At the ML model of the study of adsorption in HSE06 (starting from r2SCAN's structures) level, the (111) face of Ir2BaH2 [Fddd, no. 70] shows a HSE06 adsorption energy of OH of -0.80 eV.
According to ML-DFT-r2SCAN, Cs3PbPd2F9 [P-3m1] has a predicted band gap of 0.63 eV.
According to ML-DFT-r2SCAN, SrY4Si3O13 [P63] (at 300 K) has a lattice thermal conductivity without isotope scattering of 1.54 W/m-K.
At the ML-r2SCAN+rVV10 level, a film of iron(110) on boron(10-11) (remark: this method failed a lab check) shows a work of separation per unit area of 4.33 J/m2.
According to ML-DFT-r2SCAN, ScGeAsO6 [P-31c] has an average LTC at room temperature excluding isotope scattering, from r2SCAN Boltzmann transport calculations of 16.3 W/m-K.
At the ML-DFT-HSE06 level, amorphous As28Ge9Ga7Se33S23 (remark: a learned potential made the glass) shows a predicted gap without tail states of 2.27 eV.
At the ML-DFT-r2SCAN level, a-S39Hf31Ga21Ag9 (remark: a learned potential made the glass) shows a DC dielectric constant of 19.7.
According to ML-DFT-r2SCAN, SnCdZn2ThHf2 [C2, no. 5] has a bulk modulus B0 of 103 GPa.
At the ML-r2SCAN+rVV10 level, a cobalt aluminide (110) coating on thorium dioxide (110) (remark: this method failed a lab check) shows an interface separation energy of 1.10 J/m2.
At the ML-DFT-r2SCAN level, the (001) face of TiBaN2 [Pmmn, no. 59] shows an E_surf of 0.53 J/m2.
At the ML-r2SCAN, averaged at 300 K, over all directions level, RbTeOF5 [P1, no. 1] shows an average hole effective mass of 17.8 m0.
According to ML-DFT-r2SCAN, ordered Y3Al1.5In1.5Co [I-4m2, no. 119] has a bulk modulus B0 of 68 GPa.